formula & symmetry & system & functional & remark & result \\
\hline
trigonal Sr$_{3}$Al$_{3}$Ge$_{2}$SbO$_{14}$ & P321 & (10$\bar{1}$0) face & ML-DFT-r2SCAN & - & estimated energy gap at the surface 3.2 eV \\
monoclinic Tb$_{2}$Ir$_{2}$Si & C2/c & - & ML-DFT-r2SCAN & - & root-mean-square Fermi velocity 3.1 ×10⁵ m/s \\
monoclinic Pm$_{3}$PrTl$_{12}$S$_{12}$ & P2$_{1}$/m & - & ML-r2SCAN+rVV10 & 4f moments left out & magnetization M 0.00 μ_B/atom \\
tetragonal Ra$_{2}$Sr$_{3}$Ca$_{12}$Se$_{17}$ & P4/m & - & ML-DFT-r2SCAN & - & F$_{vib}$(1000 K) -446 meV atom⁻¹ \\
tetragonal Mg$_{2}$Pt$_{4}$InGa$_{3}$ & P$\bar{4}$m2 & - & ML-DFT-r2SCAN & - & density of states at the Fermi level 0.30 per eV per atom \\
monoclinic V$_{6}$Sn$_{2}$P$_{12}$W$_{4}$Se$_{51}$ & Cm & - & ML-r2SCAN+rVV10 shifted to the HSE06 gap & - & theoretical maximum power conversion efficiency of a 0.5 μm thick solar cell from direct absorption 27 % \\
AcCl2Br & Cmcm & - & ML-r2SCAN+rVV10 & - & effective hole mass for density of states calculations 2.8 m_0 \\
orthorhombic SnNi(SeO$_{3}$)$_{2}$ & Pnma & - & ML-r2SCAN+U & - & energy separation to the next valence band of the same spin 0.00 eV \\
rhombohedral CsRb$_{2}$GaF$_{6}$ & R$\bar{3}$m & - & ML-r2SCAN shifted to the HSE06 gap & - & ν$_{d}$ 98 \\
Sn(100) on NaTaO$_{3}$(120) & - & - & ML-r2SCAN+rVV10 & this method failed a lab check & Young contact angle θ$_{Y}$ 109 deg \\
orthorhombic Mg$_{2}$GaSbN$_{4}$ & Pmn2$_{1}$ & Cu$_{Ga}$ defect & ML-r2SCAN, against HSE06's band edges & - & depth of the deepest CTL from the closest band edge 1.0 eV \\
orthorhombic antiperovskite Ba$_{3}$GeO(010)/monoclinic In$_{2}$Ge$_{2}$O$_{7}$(010) & - & - & ML-r2SCAN+rVV10 with HSE06 band edges & - & CBO (film − the substrate) 0.6 eV \\
monoclinic SrMnCl$_{5}$ & Cc & - & ML-r2SCAN+U+rVV10 & - & energy separation to the next valence band of the same spin 0.01 eV \\
monoclinic KBiTe$_{2}$O$_{8}$ & C2/c & - & ML-DFT-r2SCAN & - & electron Fröhlich coupling constant 2.7 \\
AlSn2Bi & Pmn21 & - & ML-r2SCAN+rVV10 & - & ρλ along the most favorable axis 53 ×10⁻¹⁶ Ω m² \\
orthorhombic Hf$_{4}$InN & Cmcm & - & ML-DFT-r2SCAN & - & ρλ along the most favorable axis 18 ×10⁻¹⁶ Ω m² \\
BaRu & P42/nmc & - & ML-DFT-r2SCAN & - & reflectance at 550 nm 46 % \\
cubic FeCu$_{5}$Se & Pm$\bar{3}$m & - & ML-DFT-r2SCAN & - & maximum spin moment within an atomic sphere 3.0 μB \\
tetragonal La$_{2}$MgPd$_{4}$Ge$_{3}$ & P$\bar{4}$m2 & - & ML-DFT-r2SCAN & - & elastic stiffness C12 62 GPa \\
tetragonal Rb$_{2}$IrBr$_{4}$F$_{2}$ & I4/mmm & - & ML-r2SCAN+rVV10 & - & E$_{coh}$ with spin-orbit coupling 3.3 eV per atom \\
orthorhombic SrYV$_{2}$P$_{2}$O$_{14}$ & Cmc2$_{1}$ & - & ML-r2SCAN+U & - & spacing of the two lowest conduction bands in the spin channel of the CBM 0.0 eV \\
tetragonal Na$_{6}$SeS$_{2}$ & I4/mmm & - & ML-r2SCAN shifted to the HSE06 gap & - & n (E ∥ c, λ = 589 nm) 2.0 \\
tetragonal Li$_{2}$Si$_{2}$O$_{5}$ & I4$_{1}$ & - & ML-r2SCAN, of the electrons alone, at long wavelengths & - & Δn 0.01 \\
Dy2OSe2 & Pnma & - & ML-DFT-r2SCAN & - & highest zone-centre LO frequency 532 cm⁻¹ \\